1. Mo0.88Fe0.1N0.02 glass: ML-r²SCAN (remark: a learned potential made the glass) mass density (ρ) 9.7 g/cm3
2. amorphous Nb69Si31 oxide: ML-r2SCAN+rVV10 (remark: a learned potential made the glass) mass density (ρ) 3.5 g/cm3
3. glassy Ta0.75Hf0.06B0.19: ML-r²SCAN (remark: a learned potential made the glass) mass density (ρ) 15.1 g/cm3
4. AlSiLaOxNy glass (Al:Si:La = 48:30:22, O:N = 93:7): ML-r2SCAN+rVV10 (remark: a learned potential made the glass) mass density (ρ) 3.8 g/cm3
5. amorphous Bi44Te35Al21 oxide: ML-r2SCAN+rVV10 (remark: a learned potential made the glass) mass density (ρ) 6.6 g/cm3
6. Ti0.24Te0.35Se0.27S0.14 glass: ML-r2SCAN+rVV10 (remark: a learned potential made the glass) mass density (ρ) 4.7 g/cm3
7. Ga0.33As0.16Te0.22S0.29 glass: ML-r2SCAN+rVV10 (remark: a learned potential made the glass) mass density (ρ) 4.5 g/cm3
8. amorphous In48Sn47Zn5 oxide: ML-r2SCAN+rVV10 (remark: a learned potential made the glass) mass density (ρ) 6.7 g/cm3
9. Hf0.56B0.44O1.78 glass: ML-r2SCAN+rVV10 (remark: a learned potential made the glass) mass density (ρ) 6.7 g/cm3
10. amorphous P61Zr39: ML-r²SCAN (remark: a learned potential made the glass) mass density (ρ) 5.0 g/cm3
11. amorphous Ni49Ti46Al5: ML-r²SCAN (remark: a learned potential made the glass) mass density (ρ) 6.4 g/cm3
12. Al0.9Ca0.1O1.45 glass: ML-r2SCAN+rVV10 (remark: a learned potential made the glass) mass density (ρ) 3.1 g/cm3